Machine-learning estimates for real and hypothetical materials (not first-principles results).

formula; space group; case; functional; remark; result
Pd13Zn2; P-1; (-2 1 1)-oriented surface; ML-PBEsol; -; vacuum work function 5.25 eV
interface of Pb0.5Ba0.5ZrO3 with KNb0.5Ta0.5O3 on Ba0.5Pb0.5ZrO3(001); -; -; an ML model of a dielectric-dependent hybrid + SOC; this method failed a lab check; conduction band offset (second layer relative to the first layer) -1.71 eV
Sr2FeCoSe4O16; I-4; -; ML-r²SCAN+U; -; hole effective mass 21.0 m0
amorphous Ta0.17Se0.63S0.2; -; -; ML-r²SCAN+rVV10; a learned potential made the glass; elastic modulus 20.1 GPa
Cu3Cd2Zn; R-3m; (01-18)-oriented surface; ML-r2SCAN; -; γ_surf 1.22 J/m^2
Cu8NiSe9; P2/c; -; ML-r2SCAN; -; predicted energy gap 0.00 eV
amorphous Ge35Sb34Te31; -; -; ML-r²SCAN+rVV10; a learned potential made the glass; per-atom formation energy 0.10 eV per atom
Cs2Ca5B10Te4O17; P21/m; -; ML-r2SCAN; -; isotope-pure κ_ph at T = 300 K, averaged over directions (BTE, r2SCAN) 1.81 W/(m·K)
Rb13Ga17O32; I-4; -; ML-HSE06; -; ΔE_f -1.86 eV per atom
amorphous Mg71Mo23Zn6 oxide; -; -; ML-r²SCAN with HSE06's shift; "a learned potential made the glass; this method failed a lab check"; predicted optical band gap (Tauc) 3.98 eV
spinel magnesium thiochromite; -; (1 0 0)-oriented surface, from the bulk band edges; ML-r²SCAN+U; -; valence band maximum below the vacuum level 6.40 eV
Cs2Ag3InTe4; Ibam; -; ML-HSE06; -; predicted energy gap 1.74 eV
CuTi2O2(PO4)2; P21/c; -; ML-GW (G0W0 from r²SCAN); -; predicted energy gap 3.37 eV
Ru2Si(010) contact on tetragonal ZrO2(100); -; -; ML-r²SCAN+rVV10 with HSE06 band edges; this method failed a lab check; n-type Schottky barrier height 1.86 eV
Ag3Sn/InAlP2(110) contact; -; -; ML-r²SCAN with HSE06 band edges; this method failed a lab check; n-type Schottky barrier height 1.29 eV
SmAlWO6; P2/c; -; ML-r2SCAN; 4f levels left out; predicted energy gap 3.61 eV